crystal; functional; remark; electron Schottky barrier [eV]
single-layer BiOBr supported on Cr (110); ML-r2SCAN+rVV10 with HSE06 band edges; this method failed a lab check; -0.6
monolayer WSSe (S side down) on NbSe2; ML-r2SCAN+rVV10 with HSE06 band edges; this method failed a lab check; 1.5
monolayer TiS3 on Al(100); ML-r2SCAN+rVV10 with HSE06 band edges; this method failed a lab check; 0.1
monolayer MoSSe (Se side down) on PtTe; ML-r2SCAN+rVV10 with HSE06 band edges; this method failed a lab check; 1.2
single-layer Bi2Se3 supported on Fe (110); ML-r2SCAN+rVV10 with HSE06 band edges; this method failed a lab check; -0.6
single-layer HfSe2 supported on VTe2; ML-r2SCAN+rVV10 with HSE06 band edges; this method failed a lab check; 0.3
single-layer SnS2 supported on Cu (110); ML-r2SCAN+rVV10 with HSE06 band edges; this method failed a lab check; 0.6
single-layer SnS supported on TaC (100); ML-r2SCAN+rVV10 with HSE06 band edges; this method failed a lab check; 0.5
single-layer ZrS3 supported on ZrSiTe; ML-r2SCAN+rVV10 with HSE06 band edges; this method failed a lab check; 0.3
monolayer SnSe on CoSi2(111); ML-r2SCAN+rVV10 with HSE06 band edges; this method failed a lab check; 1.0
monolayer Bi2Se3 on Pb(110); ML-r2SCAN+rVV10 with HSE06 band edges; this method failed a lab check; -0.8
monolayer Sb2Te3 on W(110); ML-r2SCAN+rVV10 with HSE06 band edges; this method failed a lab check; -0.2
monolayer PbI2 on ZrTe2; ML-r2SCAN+rVV10 with HSE06 band edges; this method failed a lab check; 0.8
single-layer WS2 supported on VN (100); ML-r2SCAN+rVV10 with HSE06 band edges; this method failed a lab check; 0.3
single-layer WS2 supported on In (101); ML-r2SCAN+rVV10 with HSE06 band edges; this method failed a lab check; 0.3
single-layer GaTe supported on Cd (10-10); ML-r2SCAN+rVV10 with HSE06 band edges; this method failed a lab check; 0.5
single-layer BiOBr supported on Au (110); ML-r2SCAN+rVV10 with HSE06 band edges; this method failed a lab check; -0.3
monolayer GaSe on Bi(01-12); ML-r2SCAN+rVV10 with HSE06 band edges; this method failed a lab check; 0.8
monolayer TiS3 on AuIn2(111); ML-r2SCAN+rVV10 with HSE06 band edges; this method failed a lab check; 0.2
monolayer MoSi2N4 on Ni(111); ML-r2SCAN+rVV10 with HSE06 band edges; this method failed a lab check; 0.2
monolayer HfS2 on Au(111); ML-r2SCAN+rVV10 with HSE06 band edges; this method failed a lab check; 0.3
single-layer PbI2 supported on Co (0001); ML-r2SCAN+rVV10 with HSE06 band edges; this method failed a lab check; 0.0
single-layer PtS2 supported on Rh (110); ML-r2SCAN+rVV10 with HSE06 band edges; this method failed a lab check; 1.3
monolayer TiS3 on TaN(100); ML-r2SCAN+rVV10 with HSE06 band edges; this method failed a lab check; 0.0
single-layer ZrNCl supported on Td-WTe2; ML-r2SCAN+rVV10 with HSE06 band edges; this method failed a lab check; 0.2
single-layer SnS supported on VS2; ML-r2SCAN+rVV10 with HSE06 band edges; this method failed a lab check; 1.8
monolayer GaS on Ta2Se; ML-r2SCAN+rVV10 with HSE06 band edges; this method failed a lab check; 0.4
single-layer α-In2Se3 (tetrahedral In down) supported on Al (111); ML-r2SCAN+rVV10 with HSE06 band edges; this method failed a lab check; 0.2
monolayer PtS2 on 1T-TaSe2; ML-r2SCAN+rVV10 with HSE06 band edges; this method failed a lab check; 0.8
single-layer PtTe2 supported on ZrSiS; ML-r2SCAN+rVV10 with HSE06 band edges; this method failed a lab check; 0.8
monolayer GaSe on ZrC(100); ML-r2SCAN+rVV10 with HSE06 band edges; this method failed a lab check; 0.5
monolayer antimonene on Sn(100); ML-r2SCAN+rVV10 with HSE06 band edges; this method failed a lab check; 0.7